Rough figures, taken from calculations and perturbed at random

According to approximate HSE06, Ta substituting for Hf next to an Y_Zr substitution in Hf0.5Zr0.5O2 in hafnia's polar orthorhombic form, with Hf and Zr in alternate (001) planes has a pair binding energy (Ta_Hf(+1) + Y_Zr(-1) → Ta_Hf–Y_Zr(0)) of 0.32 eV.

At the approximate HSE06 level, S on O's site next to interstitial O in β-Ga2O3 shows a binding energy (positive if they attract) (S_O(0) + O_i(0) → S_O–O_i(0)) of 1.52 eV.

According to approximate HSE06, C on the Si sublattice next to C substituting for Si in 4H-SiC has a binding energy (positive if they attract) (C_Si(0) + C_Si(0) + h⁺ → C_Si–C_Si(+1)) of -0.04 eV.

At the approximate HSE06 level, a complex of oxygen replacing a selenium atom and a vacancy on the tungsten site in bulk 2H-WSe2 shows a binding energy of the neutral pair of 0.64 eV.